Estimates, from a fitted model

# ML-estimated Vickers hardness H_V [GPa]; ML-estimated θ_D [K]; ML-estimated formation enthalpy [eV/atom]; ML-estimated bulk modulus B [GPa]; ML-estimated highest optical mode frequency [THz]
LiHo3Se2F2 is 3.9 275 -2.5 78 10.9
Ag3Er2KTe5 is 1.3 170 -0.9 38.5 5.04
Ne₂MnIn₂ is 2.2 199 -0.29 35.6 13.0
B₃Nb₂ is 26 816 -0.8 277 23.4
GdNi2B2 is 8 381 -0.53 141 19.5
Zr1.31Ni2Sn1.69 is 7.6 349 -0.62 136 7.56
Cs0.04K0.96F is 0.30 316 -2.9 31.0 6.06
B₁₄Ca₂₇Ga₃ is 3.5 360 -0.30 44.4 14.2